Estimates for ideal, clean interfaces

When MgCu2-type HfMo₂(110) on a cubic TaIr₃(100) substrate is calculated with ML-estimated r²SCAN+rVV10, the interfacial work of separation is 5.6 J m-2. When cubic YPt₃(110) on an orthorhombic KO(110) substrate is calculated with ML-estimated r²SCAN+rVV10 (remark: this method failed a lab check: work of separation), the interfacial work of separation is 1.2 J m-2. When P-4m2 HgCdTe2(100) [zincblende (110)] on I-42d AgInSe2(101) is calculated with ML-estimated r²SCAN+rVV10, the interfacial work of separation is 0.5 J m-2. When rutile-type IrO₂(110) on a tetragonal AgLaOS(001) substrate is calculated with ML-estimated r²SCAN+rVV10 (remark: this method failed a lab check: work of separation), the interfacial work of separation is 1.2 J m-2. We ran ML-estimated r²SCAN+rVV10 on orthorhombic BaPd(010) on a hexagonal Ta₃AlC₂(0001) substrate and found that its interfacial work of separation is 1.4 J m-2. We ran ML-estimated r²SCAN+rVV10 on hexagonal MoP(10-10) on a cubic ScNiSb(110) substrate (remark: this method failed a lab check: work of separation) and found that its interfacial work of separation is 2.2 J m-2. We ran ML-estimated r²SCAN+rVV10 on P-3m1 Nd2O2Se(0001) on P-4m2 AlInP2(100) [zincblende (110)] and found that its interfacial work of separation is 0.8 J m-2. When Mo(110)/MnP-type IrSi(011) is calculated with ML-estimated r²SCAN+rVV10 (remark: this method has passed no lab check, and failed one on pairs that react), the interfacial work of separation is 4.2 J m-2.